Estimated by a model fitted to DFT

According to ML-predicted r²SCAN+rVV10, CuGaO<sub>2</sub>(01-12) deposited on AgBr(111) has a work of separation of 0.53 J/m².

According to ML-predicted r²SCAN+rVV10, Ti<sub>2</sub>AlN(0001) deposited on Ti<sub>2</sub>C(111) has a work of separation of 5.54 J/m².

At the ML-predicted r²SCAN+rVV10 level, RuAl(110) on Ti-ended Ti2GaC(0001) (211 MAX structure) (remark: this method has passed no lab check, and failed one on pairs that react) shows a work of separation of 5 J/m².

According to ML-predicted r²SCAN+rVV10, PtCoO<sub>2</sub>(0001) deposited on PdS<sub>2</sub>(001) (remark: this method failed a lab check: work of separation) has a work of separation of 3.03 J/m².

According to ML-predicted r²SCAN+rVV10, WC(10-10) deposited on Al(110) has a work of separation of 3.63 J/m².

At the ML-predicted r²SCAN+rVV10 level, Sr<sub>2</sub>NBr(10-14) deposited on AgInSe<sub>2</sub>(110) shows a work of separation of 0.78 J/m².

According to ML-predicted r²SCAN+rVV10, BaZrO<sub>3</sub>(100) deposited on BaO(100) has a work of separation of 1.43 J/m².

According to ML-predicted r²SCAN+rVV10, P-62m SrAs(10-10) on Fm-3m KI(110) has a work of separation of 0.53 J/m².

According to ML-predicted r²SCAN+rVV10, FeNi(001) deposited on Dy(0001) has a work of separation of 3.37 J/m².

At the ML-predicted r²SCAN+rVV10 level, Hf<sub>2</sub>N<sub>2</sub>S(01-11) deposited on HfS<sub>3</sub>(001) shows a work of separation of 0.44 J/m².

According to ML-predicted r²SCAN+rVV10, Pm(0001) deposited on RuTe<sub>2</sub>(100) (remark: this method failed a lab check: work of separation) has a work of separation of 2.51 J/m².

At the ML-predicted r²SCAN+rVV10 level, Pm-3m Ni3Ge(111) on Fm-3m Co(100) shows a work of separation of 3.97 J/m².

At the ML-predicted r²SCAN+rVV10 level, ZrPtGe(001) deposited on HfTe<sub>2</sub>(0001) shows a work of separation of 1.06 J/m².

According to ML-predicted r²SCAN+rVV10, Lu(10-11) deposited on LaRh<sub>2</sub>(111) has a work of separation of 3.1 J/m².

According to ML-predicted r²SCAN+rVV10, BeTe(110) deposited on Li<sub>2</sub>Te(110) has a work of separation of 0.2 J/m².

At the ML-predicted r²SCAN+rVV10 level, P63/mmc Hf2S(0001) on P21/c SrBiO3(010) (remark: this method failed a lab check: work of separation) shows a work of separation of 5.62 J/m².